# ML estimates for materials that may not exist (not first-principles results)

[an ML model of a dielectric-dependent hybrid with spin–orbit coupling] Sr0.5Pb0.5HfO3/KTaO3 on Ba0.5Pb0.5HfO3(001) (remark: this method failed a lab check): conduction band discontinuity ΔEc (positive if higher in KTaO3) = -1.5 eV
[ML-HSE06 with spin–orbit coupling] junction between Si1−xSnx (x = 0.03125) and Si1−xGex (x = 0.96875) (substrate: Si0.4375Ge0.5625(001)) (remark: this method failed a lab check): conduction band discontinuity ΔEc (positive if higher in Si0.03125Ge0.96875) = 0.6 eV
[ML-r2SCAN+U] Ca6Co3RhO12 (P-1): formation energy = -2.3 eV per atom
[ML-DFT (r2SCAN)] Zr (P63/mmc), dilute-limit Sb incorporation: ΔH_sol (elemental solute reference) = -1.5 eV
[ML-DFT (r2SCAN)] Ba3SrSc8O16 (R-3m): average linear thermal expansion coefficient at room temperature = 10 ppm/K
[ML-DFT (r2SCAN)] non-crystalline Co61Ni26Ta13 (remark: a learned potential made the glass): volumetric mass density = 10.6 g/cm3
[ML-HSE06 with spin–orbit coupling] junction between InAs1−xPx (x = 0.25) and AlxGa1−xAs (x = 0.25) (substrate: InP(001)) (remark: this method failed a lab check): conduction band discontinuity ΔEc (positive if higher in Al0.25Ga0.75As) = 0.5 eV
[ML-DFT (r2SCAN)] DyMn2Si2 (F-43m): plasma energy = 2.5 eV
[ML-r2SCAN+rVV10] marcasite-type OsSb2 (110) grown on 1T-PtTe2 (0001) (remark: this method failed a lab check): work of separation = 0.7 J m⁻²
[ML-r2SCAN+rVV10 with HSE06 band edges] trigonal Te (10-10)/1:2 ordered perovskite Ba3MgNb2O9 (01-11): valence band discontinuity ΔEv (positive if higher in Te) = 2.6 eV
[an ML model of a dielectric-dependent hybrid with spin–orbit coupling] Ba0.5Pb0.5ZrO3/LaScO3 on Ba0.5Sr0.5Hf0.75Sn0.25O3(001) (remark: this method failed a lab check): valence band discontinuity ΔEv (positive if higher in Ba0.5Pb0.5ZrO3) = 0.5 eV
[ML-r2SCAN+rVV10] C8H13F2N3O3S (P21): rigidity modulus = 7 GPa
[ML-r2SCAN+rVV10] As49Sb10Ge21Te20 glass (remark: a learned potential made the glass): elastic modulus (E) = 32 GPa
[ML-RPBE] AgMg (P4/mmm), (101) surface: hydrogen adsorption energy calculated with the RPBE functional = 0.1 eV
[ML-r2SCAN+rVV10] CsKSr2P2 (P4mm): effective hole mass = 1.8 m_0
[ML-DFT (r2SCAN)] Zr7TiO16 (P-1), neutral Vac_O defect, O-rich: formation energy = 5.9 eV